Machine-learning estimates, not calculations

Q: What does ML-predicted r²SCAN+rVV10 give for PtGe2(110) [Pnnm] covered by In(001) [I4/mmm]?
A: The work of separation is 1.29 J/m².

Task: estimate the ML-predicted r²SCAN+rVV10 result for P42/mnm MoO2(101) on Fd-3m YNi2(111).
Answer: work of separation 3.33 J/m²

Task: estimate the ML-predicted r²SCAN+rVV10 result for Cu3VS4(100) [P-43m] covered by ZrRh3(100) [Pm-3m] (remark: this method failed a lab check: work of separation).
Answer: work of separation 2.09 J/m²

Q: What does ML-predicted r²SCAN+rVV10 give for the CuAu(101)/rock salt-structured TiN(110) interface (remark: this method has passed no lab check, and failed one on pairs that react)?
A: The work of separation is 2.59 J/m².

Q: What does ML-predicted r²SCAN+rVV10 give for ZrH2(101) [I4/mmm] covered by Ir3Ge7(100) [Im-3m]?
A: The work of separation is 2.26 J/m².

Q: What does ML-predicted r²SCAN+rVV10 give for Ta2C(10-10) [P-3m1] covered by Ir(111) [Fm-3m]?
A: The work of separation is 6.44 J/m².

Q: What does ML-predicted r²SCAN+rVV10 give for Ag2O(110) [Pn-3m] covered by K2PtCl4(001) [P4/mmm]?
A: The work of separation is 0.85 J/m².

Q: What does ML-predicted r²SCAN+rVV10 give for TaB2(10-11) [P6/mmm] covered by Y5Ge3(10-10) [P6_3/mcm]?
A: The work of separation is 3.02 J/m².